# A fitted model's guesses for materials that may not exist (not calculations)

With ML-r²SCAN, we obtain for Fe5Sn3Ge [P63/mcm] an unscreened free-electron (Drude) plasma energy of 3.42 eV.
Calculations on Sc4YSb2S [P2/m] with ML-r2SCAN+rVV10 yield an unscreened free-electron (Drude) plasma energy of 2.69 eV.
Calculations on La₃Pd₄P₂ [C2/m, monoclinic] with ML-r²SCAN yield an unscreened free-electron (Drude) plasma energy of 2.91 eV.
Calculations on Rh₄SbBr₃ [Pm, monoclinic] with ML-r²SCAN yield an unscreened free-electron (Drude) plasma energy of 1.99 eV.
Calculations on AcCo₂Si₂ [P4/nmm, tetragonal] with ML-r²SCAN yield an unscreened free-electron (Drude) plasma energy of 3.07 eV.
With ML-r²SCAN, we obtain for Sc₂Zn₃In [Fmmm, orthorhombic] an unscreened free-electron (Drude) plasma energy of 4.42 eV.
Calculations on La8Ag2Zn [C2/m] with ML-r²SCAN yield an unscreened free-electron (Drude) plasma energy of 2.52 eV.
With ML-r²SCAN, we obtain for Sr₄BNS₂ [P3̄m1, trigonal] an unscreened free-electron (Drude) plasma energy of 1.68 eV.
Calculations on Ti₃BiPb₄O₉ [I4mm, tetragonal] with ML-r2SCAN+U yield an unscreened free-electron (Drude) plasma energy of 2.44 eV.
Calculations on Pu₃V₄CoRu₂W₂ [Fm3̄m, cubic] with ML-r²SCAN yield an unscreened free-electron (Drude) plasma energy of 2.64 eV.
Calculations on Zr₃Ni₄As₄ [Immm, orthorhombic] with ML-r²SCAN yield an unscreened free-electron (Drude) plasma energy of 2.63 eV.
Calculations on Sc₆ZnGa₅ [Cmmm, orthorhombic] with ML-r²SCAN yield an unscreened free-electron (Drude) plasma energy of 3.30 eV.
With ML-r²SCAN, we obtain for ScPd6In8 [R-3] an unscreened free-electron (Drude) plasma energy of 4.30 eV.
With ML-r²SCAN, we obtain for Zn₆In₃SnMo₃ [C222₁, orthorhombic] an unscreened free-electron (Drude) plasma energy of 3.04 eV.
With ML-r²SCAN, we obtain for NdNiV [P6̄2m, hexagonal] an unscreened free-electron (Drude) plasma energy of 2.26 eV.
With ML-r²SCAN, we obtain for BaIrAgIn [I2₁2₁2₁, orthorhombic] an unscreened free-electron (Drude) plasma energy of 3.61 eV.
With ML-r²SCAN, we obtain for Ti₂Cu₇Ge₄Pd₅ [P6̄, hexagonal] an unscreened free-electron (Drude) plasma energy of 2.64 eV.
Calculations on Cu₆ScO₈Br [Fm3̄m, cubic] with ML-r²SCAN yield an unscreened free-electron (Drude) plasma energy of 1.40 eV.
Calculations on Ca₂Al₅Zn₄ [Fmmm, orthorhombic] with ML-r²SCAN yield an unscreened free-electron (Drude) plasma energy of 4.20 eV.
Calculations on BaRu₂Ge₂ [Fddd, orthorhombic] with ML-r²SCAN yield an unscreened free-electron (Drude) plasma energy of 1.70 eV.
Calculations on La4CoRh [P21/c] with ML-r²SCAN yield an unscreened free-electron (Drude) plasma energy of 2.36 eV.
With ML-r²SCAN, we obtain for LaPt5Ge2 [I4/mmm] an unscreened free-electron (Drude) plasma energy of 3.77 eV.
Calculations on Ce2ZrIrAu2Ga3 [Cm] with ML-r²SCAN yield an unscreened free-electron (Drude) plasma energy of 2.19 eV.
Calculations on Tm₆Mn₂Pd₂Rh₈Au₃ [P4/mmm, tetragonal] with ML-r²SCAN yield an unscreened free-electron (Drude) plasma energy of 3.71 eV.